| Formula | Symmetry | Method | Wavelength of the reflectance dip [nm] |
|---|---|---|---|
| Mg2SrZn6 | #191 | ML-r²SCAN | 508 |